Output of a DFT surrogate for materials that may not exist

Q: What does ML-r²SCAN+rVV10 with HSE06 band edges give for PbF₄(001) [I4/mmm] on MgTe(101̄0) [P6₃mc]?
A: The valence offset (film less substrate) is -3.26 eV.

Task: estimate the ML-r2SCAN result for a Sr₃Ca₃Ir₆O₂₂(011̄2) slab (R3̄m).
Answer: surface energy 1.01 J/m²

Task: estimate the ML-r2SCAN result for RbKSb2S4 (C2).
Answer: estimated band gap 1.89 eV

Task: estimate the ML-r2SCAN result for La₈Y₄Mg₆Ir₁₂Pt (P6̄m2).
Answer: plasma frequency 2.21 eV

Q: What does ML-r2SCAN give for a KDyF₄(001) slab (P4/mmm) (remark: 4f levels left out)?
A: The ionization potential is 6.53 eV.

Task: estimate the ML-r²SCAN+rVV10 with HSE06 band edges result for Be(0001) bonded to MgGa₂O₄(001).
Answer: electron barrier 1.68 eV

Q: What does ML-r²SCAN+rVV10 give for amorphous Ta₂₀.₄Ti₇.₁Nb₂.₁O₇₀.₄ (remark: a learned potential made the glass)?
A: The density is 6.62 g/cm³.

Q: What does ML-r²SCAN+rVV10 give for Ga(010) bonded to CaCO₃(101̄4) (remark: this method failed a lab check)?
A: The work of separation is 0.45 J/m².

Q: What does an ML model of the study of a defect (r²SCAN, against HSE06's band edges) give for interstitial H in MgCd3O4 (P-43m) (remark: further charges may be stable)?
A: The defect's formation energy in mid-gap, under the growth that favours it is -0.47 eV.

Task: estimate the ML-r2SCAN result for a Hf₅Se₄(112) slab (I4/m).
Answer: surface energy 0.77 J/m²

Q: What does ML-r2SCAN give for a Hf₂Os₃Mg(0001) slab (R3̄m)?
A: The work function is 3.32 eV.

Q: What does ML-r²SCAN+rVV10 give for amorphous silicon-selenium-sulfur (21 at.% Si, 68 at.% Se and 11 at.% S) (remark: a learned potential made the glass)?
A: The density is 3.42 g/cm³.

Task: estimate the ML-r2SCAN result for an isolated Ca solute atom in copper (Pm3̄n).
Answer: heat of solution from its element 1.28 eV

Q: What does ML-HSE06 give for AgWO₄ (C2/m)?
A: The estimated band gap is 1.53 eV.

Task: estimate the ML-r²SCAN+rVV10 result for Mg₂Mo₂BrF₂₁ (Cc).
Answer: estimated band gap 2.89 eV

Task: estimate the ML-r²SCAN+rVV10 with HSE06 band edges result for the Hᵢ defect in indium phosphide (P4₂/mnm) (in the growth that favours it most) (remark: further charges may be stable).
Answer: formation energy with Fermi level in mid gap 1.47 eV